Estimates only: a machine-learned model predicted what each named method would give, and no value below is a calculation or measurement. Some random noise has been added.

The relaxed separation energy per unit area that surrogate r2SCAN assigns to the Ag(111)/baddeleyite-type HfO2(001) stack with O at a coverage of 0.95 ML between the layers (remark: not checked against measurements) is about 0.95 J/m2.
For the relaxed separation work for a film of Pd(111) on PtCoO2(11-20) (delafossite structure) with 0.89 ML of F at the interface (remark: this method has passed no lab check, and failed one on pairs that react), the surrogate r2SCAN+rVV10 value is 2.75 J/m².
Surrogate HSE06 defect binding energy (pair and separate parts all uncharged, positive means bound) for one Pt atom in an interstitial position adjacent to substitutional Bi on the Ge site in Ge (Fd-3m): 0.4 eV.
Based on surrogate r2SCAN, the bulk-to-interface segregation energy for a single Sc interstitial at the junction of VN (rock salt) and Si(110) (remark: an idealized interface) is estimated at -1.5 eV.
According to surrogate r2SCAN, the interfacial segregation energy (energy at the preferred interface site, taking the semiconductor interior as zero) for one As atom in place of a host Si atom at the interface between amorphous SiO2 and Si(001) (remark: an idealized interface; a learned potential made the glass) equals 0.0 eV.
This section concerns a single As atom replacing Si with substitutional S on the N site as its nearest neighbour in Si3N4, whose neutral-pair binding energy in surrogate HSE06 is 1.5 eV.
For interstitial Li at the interface of W on Ge(111) (remark: an idealized interface), surrogate r2SCAN gives the segregation energy as -0.4 eV.
Result for a single Li interstitial located at the Si(001)/Ir (fcc) boundary (remark: an idealized interface), surrogate r2SCAN level, interfacial segregation energy: -1.3 eV.
For reference, the surrogate r2SCAN segregation energy (dopant energy at the best interface site minus that inside the semiconductor) for an interstitial Pd atom at the junction of ZrSi2 (C49) and Si(110) (remark: an idealized interface) is -1.85 eV.
The surrogate r2SCAN number for the best-site segregation energy of one P atom in place of a host Si atom placed at the Pt3Si-on-SiGe(001) interface (remark: an idealized interface) is about -0.8 eV.
The surrogate HSE06 prediction for the binding energy (drop in energy from two distant neutral defects to one neutral pair) of one Hf atom in an interstitial position and H on the O sublattice on neighbouring sites in quartz-type GeO2 is 1.6 eV.
The pair binding strength (energy by which the neutral pair lies below its separate neutral constituents) obtained with surrogate HSE06 for the Cu-on-Si substitution immediately neighbouring substitutional Sc on the Si site in silicon is 1.8 eV.
Note on a pair of adjacent defects in β-Ga2O3 comprising S on the O sublattice and Ni substituting for Ga: complex binding energy (sum of the two neutral formation energies minus that of the neutral pair) with surrogate HSE06 is about 1.3 eV.
In surrogate r2SCAN, the segregation energy per dopant atom associated with Ga at a site normally held by Ge at an interface site in the amorphous Zr0.8Sc0.2O1.9/Ge(001) stack (remark: an idealized interface; a learned potential made the glass) is -0.1 eV.
At the surrogate r2SCAN level, the dopant segregation energy (best interface site relative to the semiconductor interior, negative if the interface is preferred) for an extra Cr atom between lattice sites at the interface of amorphous Lu0.8Nb0.2O1.7 on Ge(001) (remark: an idealized interface; a learned potential made the glass) is -1.52 eV.
Result for the vacancy-centred Bi3BV cluster in Si (Fd-3m) (remark: all defects neutral), surrogate HSE06 level, total binding energy: 6.3 eV.
Applied to a defect pair in Ge (Fd-3m) with the F_Ge substitutional defect next to substitutional Nb on the Ge site, surrogate HSE06 gives the binding energy (energy released when two neutral defects form a neutral pair) as 2.1 eV.
The entry for a pair of adjacent defects in polar orthorhombic HfO2 comprising one W atom in place of a host Hf atom and a vacancy left by a missing O atom records the surrogate HSE06 pair dissociation energy (energy needed to split the neutral pair into isolated neutral defects) as 2.22 eV.
